The numbers that follow are not calculations or measurements: all are machine-learned estimates of what the specified method would give. Some random noise has been added.

In this work, the work of separation (relaxed separated slabs minus the joined interface, per unit area, with the impurity on its preferred side) for the Ta(110)/Ni2Si(100) (Co2Si structure) interface after the addition of 9.0 Cr atoms per square nanometre (remark: not checked against measurements) at the surrogate r2SCAN level is 4.1 J/m2.
The separation energy per unit area (after relaxation, impurity kept on the side that minimizes the energy) obtained with surrogate r2SCAN+rVV10 for a film of Mo(110) on ZrO2(001) (tetragonal zirconia structure) with P at a coverage of 0.85 ML at the interface (remark: this method failed a lab check: a work of adhesion's change between two substrates) is 0.5 J/m².
When Au(111) on YVO4(100) (zircon structure) with B at 1 monolayer coverage trapped beneath the film (remark: not checked against measurements) is treated with surrogate r2SCAN, the relaxed adhesion energy (work per area to split the interface, minimized over which surface keeps the impurity) is 1.0 J/m².
As for Ni(111) on lithium niobate-type LiTaO3(11-20) with C at 11.1 atoms per nm² trapped beneath the film (remark: not checked against measurements), the work of separation with surrogate r2SCAN comes out at 0.73 J/m².
In surrogate r2SCAN+rVV10, the relaxed work of adhesion associated with Au(111) on Nb-ended NbB2(0001) (aluminium diboride structure) with a sheet density of 1.1e15 Cl atoms per cm² where the two meet (remark: this method has passed no lab check, and failed one on pairs that react) is about 0.4 J/m².
What does surrogate r2SCAN give for the work of adhesion (energy per area to part the interface into relaxed surfaces, leaving the impurity where the energy is lower) of the Ir(111)-on-wurtzite-type ZnO(10-10) interface carrying N at an areal density of 8.0 nm^-2 (remark: not checked against measurements)? 0.4 J/m2.
With surrogate r2SCAN+rVV10, the relaxed separation work for N-ended Ta2N(-12-11) (ε-Fe2N structure) coated with Li(110), with S at a coverage of 0.17 ML at the boundary (remark: this method has passed no lab check, and failed one on pairs that react) is 1.98 J/m².
